Machine-learning estimates, not calculations

Calculations on S occupying one O site as a nearest neighbour of P at a site normally held by Al in α-Al2O3 [R-3c] with estimated HSE06 yield a pair binding energy (P_Al(0) + S_O(0) → P_Al–S_O(0)) of 1.04 eV.